Machine-learning estimates, not calculations

ML-predicted r2SCAN+rVV10 predicts that the Zn(0001)–Nb-ended 211 MAX-type Nb2AlC(0001) interface (remark: this method has passed no lab check, and failed one on pairs that react) has a work of interfacial separation per unit area of 3.43 J/m2.
ML-predicted r2SCAN+rVV10 predicts that BiInO3(100)/NaErS2(10-14) has an interface separation energy of 0.97 J/m2.
ML-predicted r2SCAN+rVV10 predicts that CaTiO3(100)/AgTcO4(001) has an interface separation energy of 0.9 J/m2.
ML-predicted r2SCAN+rVV10 predicts that Na2Se(110)/K2PtCl4(001) has an interface separation energy of 0.23 J/m2.
ML-predicted r2SCAN+rVV10 gives Rh2P(110)/Ti5Si3(10-11) an interface separation energy of 3.87 J/m2.
ML-predicted r2SCAN+rVV10 gives TaNi3(001)/YPd3(111) an interface separation energy of 3.71 J/m2.
ML-predicted r2SCAN+rVV10 gives TmOI(001)/monoclinic Ga2O3(100) an interface separation energy of 0.27 J/m2.
ML-predicted r2SCAN+rVV10 predicts that CuTe(001)/tetragonal MoO2(101) has an interface separation energy of 0.62 J/m2.